Crystal & Space group & System & Functional & Remark & Result \\
\hline
Ag & I4$_{1}$/amd, no. 141 & aluminum dissolved at low concentration & ML-DFT-r2SCAN & - & impurity solution energy relative to its pure element -0.16 eV \\
Al0.625Ga0.375As0.0625Sb0.9375/In0.25Al0.75As0.3125Sb0.6875 on InAs(001) & - & - & ML-HSE06 + spin-orbit coupling & this method failed a lab check & conduction band offset ΔE$_{c}$ (positive if lower in Al$_{0.625}$Ga$_{0.375}$As$_{0.0625}$Sb$_{0.9375}$) -0.06 eV \\
NaCaF3 & Pnma & - & ML-DFT-r2SCAN & - & effective mass of electrons 0.57 m₀ \\
LaAl$_{x}$Sc$_{1-x}$O$_{3}$ (x = 0.25)/SrHfO$_{3}$, (001) orientation, at the in-plane lattice constant of BaHf$_{0.25}$Ti$_{0.75}$O$_{3}$ & - & - & an ML model of a dielectric-dependent hybrid + spin-orbit coupling & this method failed a lab check & valence band offset ΔE$_{v}$ (positive if lower in SrHfO$_{3}$) 0.57 eV \\
1L ZrSe$_{2}$ contacted by Fe(110) & - & - & ML-r2SCAN+rVV10 & - & W$_{ad}$ (unrelaxed) 1.62 J/m^2 \\
β-(Al$_{x}$Ga$_{1-x}$)$_{2}$O$_{3}$ (x = 0.75)/β-(In$_{x}$Ga$_{1-x}$)$_{2}$O$_{3}$ (x = 0.125), (001) orientation, at the in-plane lattice constant of β-Al$_{0.5}$Ga$_{1.5}$O$_{3}$ & - & - & an ML model of a dielectric-dependent hybrid + spin-orbit coupling & this method failed a lab check & conduction band offset ΔE$_{c}$ (positive if lower in β-Al$_{1.5}$Ga$_{0.5}$O$_{3}$) -1.52 eV \\
TiFe$_{2}$–GaP(110) interface & - & - & ML-r2SCAN with HSE06 band edges & this method failed a lab check & n-type Schottky barrier 1.02 eV \\
YCa$_{2}$SbS$_{6}$ & I$\bar{4}$2m, no. 121 & - & ML-r2SCAN+rVV10 & without LO-TO splitting & highest optical phonon frequency at Γ 358 cm-1 \\